NaCaWReO₈ in #44 by ML-r²SCAN (remark: without LO-TO splitting) → ω_max(Γ) 1006 cm-1
Sr₂In in #166 by ML-r2SCAN+rVV10 (remark: without LO-TO splitting) → ω_max(Γ) 122 cm-1
Heusler Pd₂MnSn by ML-r²SCAN (remark: without LO-TO splitting) → ω_max(Γ) 178 cm-1
La₂CoWO₆ in #148 by ML-r2SCAN+U (remark: without LO-TO splitting) → ω_max(Γ) 727 cm-1
FeOF in #166 by ML-r2SCANh (remark: without LO-TO splitting) → ω_max(Γ) 695 cm-1
BaCu₉Ge₄ in #140 by ML-r²SCAN (remark: without LO-TO splitting) → ω_max(Γ) 269 cm-1
YCoSi in #129 by ML-r²SCAN (remark: without LO-TO splitting) → ω_max(Γ) 356 cm-1
MgZr₄As₆ in #12 by ML-HSE06 (remark: without LO-TO splitting) → ω_max(Γ) 275 cm-1
Rb₃SrLu₃RhF₁₇ in #143 by ML-r²SCAN (remark: without LO-TO splitting) → ω_max(Γ) 553 cm-1
Sr₃As₂ in #164 by ML-r2SCAN+rVV10 (remark: without LO-TO splitting) → ω_max(Γ) 164 cm-1
Na₂Al₂TePo₃ in #5 by ML-r2SCAN+rVV10 (remark: without LO-TO splitting) → ω_max(Γ) 322 cm-1
KLiTe in #129 by ML-r²SCAN (remark: without LO-TO splitting) → ω_max(Γ) 336 cm-1
BaTiS₃ in #12 by ML-r2SCAN+rVV10 (remark: without LO-TO splitting) → ω_max(Γ) 432 cm-1
CaCu(SO₄)₂ in #2 by ML-r²SCAN (remark: without LO-TO splitting) → ω_max(Γ) 1217 cm-1
CaBr₂·2H₂O in #12 by ML-r2SCAN+rVV10 (remark: without LO-TO splitting) → ω_max(Γ) 3686 cm-1
Mo₅TeO₁₈ in #147 by ML-r2SCAN+U (remark: without LO-TO splitting) → ω_max(Γ) 1040 cm-1
Rb₂TiV₆Cl₁₈ in #148 by ML-r2SCAN+U (remark: without LO-TO splitting) → ω_max(Γ) 332 cm-1
LiMnScF₆ in #102 by ML-r2SCAN+U (remark: without LO-TO splitting) → ω_max(Γ) 560 cm-1
Sc6MoO12 in R-3 by ML-r²SCAN (remark: without LO-TO splitting) → ω_max(Γ) 810 cm-1
Na₂Ag₂TeS in #63 by ML-HSEsol (remark: without LO-TO splitting) → ω_max(Γ) 291 cm-1
TlSrBO3 in C2/c by ML-r2SCAN0 (remark: without LO-TO splitting) → ω_max(Γ) 1338 cm-1
MoC in #71 by ML-r²SCAN (remark: without LO-TO splitting) → ω_max(Γ) 697 cm-1
Sr₅Y₈Zn₄O₂₁ in #87 by ML-r²SCAN (remark: without LO-TO splitting) → ω_max(Γ) 610 cm-1
Dy2(SeO4)3 in Pbcn by ML-HSE06 (remark: without LO-TO splitting) → ω_max(Γ) 1028 cm-1
CdFe₃AsTe₄ in #160 by ML-r2SCAN+rVV10 (remark: without LO-TO splitting) → ω_max(Γ) 262 cm-1
Mg₁₁Bi₁₄As₂O₃₇ in #59 by ML-r²SCAN (remark: without LO-TO splitting) → ω_max(Γ) 742 cm-1
Sc₅Al₂C₃ in #166 by ML-r²SCAN (remark: without LO-TO splitting) → ω_max(Γ) 567 cm-1
delafossite CuCrO₂ by ML-r2SCAN+U (remark: without LO-TO splitting) → ω_max(Γ) 716 cm-1
Ba7Na8SrCa7Mg in C2/m by ML-r²SCAN (remark: without LO-TO splitting) → ω_max(Γ) 184 cm-1
K3Bi in P63/mmc by ML-r2SCAN+rVV10 (remark: without LO-TO splitting) → ω_max(Γ) 127 cm-1
Ba5Mn5Se13 in P4/m by ML-r2SCAN+U (remark: without LO-TO splitting) → ω_max(Γ) 281 cm-1
BaBiF₇ in #205 by ML-r²SCAN (remark: without LO-TO splitting) → ω_max(Γ) 543 cm-1